Predictions of a model fitted to DFT for possibly hypothetical materials (not simulated directly)

1. MnInGaTe4 (I-4): ML-HSE06, on the structure from r2SCAN electronic permittivity 7.86
2. RhPd2 (P-3m1): ML-optB86b-vdW estimated band gap 0.00 eV
3. NaVO2F2 (P2_1), Mo replacing vanadium: ML-HSE06 (remark: further charges may be stable) transition level above valence band (+1/0) 2.70 eV
4. TiCr2 deposited on F-terminated diamond(111): ML-r2SCAN with HSE06 band edges (remark: this method failed a lab check) electron barrier 0.74 eV
5. Rb3Y2ScS6 (C2/m): ML-r²SCAN electronic permittivity by r2SCAN 4.63
6. ordered Ga0.25Sc0.75N (Pm), N on the Sc site: ML-HSE06 (remark: further charges may be stable) transition level above valence band (0/-1) 1.69 eV
7. amorphous C:H (30 at.% H, 2.897 g/cc): ML-r2SCAN+rVV10 (remark: a learned potential made the glass) formation energy 0.39 eV/atom
8. junction between GaAs and In0.8125Al0.0625Ga0.125As, pseudomorphic on GaSb(110): ML-HSE06 with spin–orbit coupling (remark: this method failed a lab check) hole barrier from the first layer into the second 0.26 eV